Output of a DFT surrogate for known or invented materials (not calculations)

* Na4SrU3O12 in Im-3m, (100) surface plane, from the bulk band edges: ML-DFT-HSE06 E_vac − E_VBM 5.55 eV
* TaAl3/Si (111) Schottky junction: ML-r2SCAN with HSE06 band edges (remark: this method failed a lab check) electron barrier height 0.52 eV
* Te in the Ru matrix (T = 700 K): ML-DFT-r2SCAN segregation free energy at grain boundaries (ΔF_seg) -1.01 eV
* In2Ti5O11 in P2_1/m: ML-r2SCAN+U and HSE06 static dielectric constant 39.1
* RaZrWO6 in Pbcn, (110) surface plane: ML-DFT-r2SCAN E_vac − E_VBM 6.29 eV
* Si (100) on a Na3AgO2 (110) substrate: ML-r2SCAN+rVV10 (remark: this method failed a lab check) ideal work of separation (W_sep) 1.96 J/m²
* Cs3CdCa2F9 in P-3m1: ML-DFT-HSE06 estimated E_gap 7.71 eV
* MnFe2B in I-4, (210) surface plane: ML-RPBE E_ads(H) from RPBE -0.59 eV
* bilayer CrNCl3: ML-r2SCAN+rVV10 (remark: this method failed a lab check) work of adhesion (Wad) 0.161 J/m²
* NiV2S4 in C2/m: ML-DFT-r2SCAN ωp 0.91 eV
* non-crystalline SiAlON (25.2 at.% Si, 13.6 at.% Al, 42.3 at.% O and 19 at.% N): ML-r2SCAN+rVV10 (remark: a learned potential made the glass) Young's modulus (Y) 142 GPa
* Ho3AgSiSe7 in P63: ML-DFT-r2SCAN hole effective mass mp* 1.01 mₑ